- amorphous Ge27P21S35Se17: ML-r²SCAN+rVV10 (remark: a learned potential made the glass) mean number of nearest neighbours 2.7
- Ta74Hf26 amorphous alloy: ML-DFT-r2SCAN (remark: a learned potential made the glass) mean number of nearest neighbours 12.6
- a-Ge5Se5S90: ML-r²SCAN+rVV10 (remark: a learned potential made the glass) mean number of nearest neighbours 2.1
- amorphous Fe51B24Co25: ML-DFT-r2SCAN (remark: a learned potential made the glass) mean number of nearest neighbours 12.2
- amorphous Co31B41Ni15Ti13: ML-DFT-r2SCAN (remark: a learned potential made the glass) mean number of nearest neighbours 11.4
- amorphous Nb59Cu41: ML-DFT-r2SCAN (remark: a learned potential made the glass) mean number of nearest neighbours 12.5
- a-Ta20B7P73: ML-DFT-r2SCAN (remark: a learned potential made the glass) mean number of nearest neighbours 6.1
- a-Ge11Te12Se77: ML-r²SCAN+rVV10 (remark: a learned potential made the glass) mean number of nearest neighbours 2.2
- a-Si59Te33Se8: ML-r²SCAN+rVV10 (remark: a learned potential made the glass) mean number of nearest neighbours 3.1
- Fe59Mo18Ge7B16 amorphous alloy: ML-DFT-r2SCAN (remark: a learned potential made the glass) mean number of nearest neighbours 12.1
- a-Ge3Te82Se15: ML-r²SCAN+rVV10 (remark: a learned potential made the glass) mean number of nearest neighbours 2.3
- a-Fe65Nb11P6N18: ML-DFT-r2SCAN (remark: a learned potential made the glass) mean number of nearest neighbours 11.2
- amorphous Fe76W11Nb8Co5: ML-DFT-r2SCAN (remark: a learned potential made the glass) mean number of nearest neighbours 12.7
- a-Si80N11H9 (ρ = 2.977 g/cm³): ML-r²SCAN+rVV10 (remark: a learned potential made the glass; the potential biases the coordination) mean number of nearest neighbours 4.0
- Co65Y19B16 amorphous alloy: ML-DFT-r2SCAN (remark: a learned potential made the glass) mean number of nearest neighbours 11.5
- a-C62H38 (ρ = 2.341 g/cm³): ML-r²SCAN+rVV10 (remark: a learned potential made the glass; the potential biases the coordination) mean number of nearest neighbours 3.6